Machine-learning estimates, not calculations

compound; theory; remark; work of separation [J/m^2]
Pm-3m Ti3AlC(111) on Fm-3m Li2S(111); estimated r2SCAN+rVV10; this method failed a lab check: work of separation; 0.8
R3m ZrCl2(0001) grown on Cmcm SnSe(111); estimated r2SCAN+rVV10; -; 0.21
Fd-3m LaNi2(100) grown on Fm-3m ZrB12(100); estimated r2SCAN+rVV10; -; 3.88
Pm-3m SrMg(111) on P63/mmc NbSe2(0001); estimated r2SCAN+rVV10; -; 1.97
Pm-3m Cu3Au(100) on P6/mmm ZrB2(11-20); estimated r2SCAN+rVV10; -; 4.3
film of CuAu(101) on MoN-terminated δ-MoN-type MoN(11−20); estimated r2SCAN+rVV10; this method has passed no lab check, and failed one on pairs that react; 2.8
C2/m TiO(001) on I4/mcm CuAl2(110); estimated r2SCAN+rVV10; -; 1.95
Pm-3m ScAl3(100) on Pnnm CaCl2(010); estimated r2SCAN+rVV10; this method failed a lab check: work of separation; 0.66
P6_3mc ZnO(10-10) grown on R-3m RbErO2(0001); estimated r2SCAN+rVV10; -; 0.44
P63/mmc Co(0001) on Cc Cu2SiS3(010); estimated r2SCAN+rVV10; this method failed a lab check: work of separation; 2.04
film of Na(110) on β-NaFeO2-type LiGaO2(010); estimated r2SCAN+rVV10; this method failed a lab check: a work of adhesion's change between two substrates; 0.93
P6_3/mmc Re(0001) grown on I-4 Ni3P(110); estimated r2SCAN+rVV10; -; 3.71
Cmcm Pd3Te2(010) grown on P6_3/mmc Nb4AlC3(0001); estimated r2SCAN+rVV10; -; 3.38
Im-3m Na(110) grown on Fm-3m Th(110); estimated r2SCAN+rVV10; -; 0.89
Pnma ZrPtGe(101) grown on Pmmn Cu3Al(021); estimated r2SCAN+rVV10; -; 3.03
film of Sc(0001) on andalusite-type Al2SiO5(001); estimated r2SCAN+rVV10; this method failed a lab check: a work of adhesion's change between two substrates; 2.34
P6_3/mmc Co(10-10) grown on Cmce Ba2PdF6(100); estimated r2SCAN+rVV10; this method failed a lab check: work of separation; 0.91
Cmc21 Bi2GeO5(100) on P4/nmm WO3(001); estimated r2SCAN+rVV10; -; 1.02
P4/mmm TaRu(101) grown on P6_3/mmc Co(10-11); estimated r2SCAN+rVV10; -; 4.91
I4_1/amd ThSiO4(110) grown on I4_1/amd YVO4(110); estimated r2SCAN+rVV10; -; 1.41
Pm-3m TmIn3(100) on F-43m CdTe(100); estimated r2SCAN+rVV10; this method failed a lab check: work of separation; 1.18
C2/m Al2O3(100) on Pbca PdSe2(001); estimated r2SCAN+rVV10; -; 0.42
I-42m Ag2ZnSnS4(110) grown on P6_3mc ZnS(10-10) [4H polytype]; estimated r2SCAN+rVV10; -; 0.62
P6_3/mcm Hf5Ge3(10-10) grown on P2_1/c Ca3WO6(010); estimated r2SCAN+rVV10; this method failed a lab check: work of separation; 2.57